Properties predicted by machine learning for known or invented materials:

Crystal & Space group & Method & Photovoltaic efficiency limit of a 0.5 μm film from direct optical transitions [%] \\
\hline
CoMgBa3O6 & C2/c & ML-r2SCAN+U shifted to the HSE06 gap & 4.0 \\
LiCuHfSe3 & Pnma & ML-r2SCAN shifted to the HSE06 gap & 25.5 \\